Estimates for ideal, clean interfaces

We ran ML-r²SCAN+rVV10 on orthorhombic KAuO2(011) grown on trigonal MgBe2N2(0001) and found that its work of separation W_sep is 0.86 J/m².
We ran ML-r²SCAN+rVV10 on rhombohedral TlErS2(0001) grown on cubic CdF2(111) and found that its work of separation W_sep is 0.33 J/m².
When hexagonal Ru(0001) grown on orthorhombic ZrSi(001) is calculated with ML-r²SCAN+rVV10, the work of separation W_sep is 4.15 J/m².
When Cmcm ZrSi(111) on C2/m CuAl(11-2) is calculated with ML-r²SCAN+rVV10, the work of separation W_sep is 2.62 J/m².
We ran ML-r²SCAN+rVV10 on rhombohedral RbDyS2(0001) grown on hexagonal CdS(10-10) and found that its work of separation W_sep is 0.34 J/m².
When cubic NbRuSb(110) grown on orthorhombic Rb2P3(111) is calculated with ML-r²SCAN+rVV10, the work of separation W_sep is 1.41 J/m².
When Pm-3m Cu3Au(110) on P4/nmm TmOI(001) is calculated with ML-r²SCAN+rVV10 (remark: this method failed a lab check: work of separation), the work of separation W_sep is 0.67 J/m².
When orthorhombic RuGa2(010) grown on hexagonal BeO(11-20) is calculated with ML-r²SCAN+rVV10, the work of separation W_sep is 0.5 J/m².
When CsCl-type NdZn(110) grown on rhombohedral RbHoSe2(10-14) is calculated with ML-r²SCAN+rVV10 (remark: this method failed a lab check: work of separation), the work of separation W_sep is 1.1 J/m².
When R-3m CsICl2(11-20) on P4/nmm LaOCl(001) is calculated with ML-r²SCAN+rVV10, the work of separation W_sep is 0.17 J/m².
We ran ML-r²SCAN+rVV10 on P63/mmc NbSe2(0001) on Pm-3m K3OI(110) (remark: this method failed a lab check: work of separation) and found that its work of separation W_sep is 0.41 J/m².
When Hf(0001)/NaTaO3(010) is calculated with ML-r²SCAN+rVV10 (remark: this method failed a lab check: a work of adhesion's change between two substrates), the work of separation W_sep is 1.36 J/m².
When cubic ScPt(111) grown on tetragonal K2PdCl4(111) is calculated with ML-r²SCAN+rVV10 (remark: this method failed a lab check: work of separation), the work of separation W_sep is 2.01 J/m².
When antifluorite K2S(110) grown on monoclinic SrBi2O4(100) is calculated with ML-r²SCAN+rVV10, the work of separation W_sep is 0.3 J/m².
We ran ML-r²SCAN+rVV10 on cubic Co2MnGa(100) grown on orthorhombic Ta5B6(010) and found that its work of separation W_sep is 5.53 J/m².
We ran ML-r²SCAN+rVV10 on Fm-3m PaN(111) on R-3m NaRhO2(10-14) (remark: this method failed a lab check: work of separation) and found that its work of separation W_sep is 5.68 J/m².